Surrogate-model predictions

With ML-estimated HSE06, we obtain for a lithium-on-gallium substitution paired with an iodine-on-oxygen substitution (Li_Ga–I_O) in beta-gallium(III) oxide (remark: shallow levels aren't counted) a transition level ε(4+/3+) measured down from the CBM of 3.05 eV. With ML-estimated HSE06, we obtain for a strontium-on-tin substitution paired with a sulfur-on-oxygen substitution (Sr_Sn–S_O) in rutile stannic oxide (remark: shallow levels aren't counted) a transition level ε(2+/0) measured down from the CBM of 1.05 eV. Calculations on S on N's site next to interstitial Be in wurtzite GaN [P63mc] with ML-estimated HSE06 (remark: shallow levels aren't counted) yield a transition level ε(3+/+) measured down from the CBM of 0.38 eV. With ML-estimated HSE06, we obtain for a vacancy of Si next to interstitial Cu in alpha-quartz SiO2 [P3221] (remark: shallow levels aren't counted) a transition level ε(0/-) measured down from the CBM of 4.34 eV.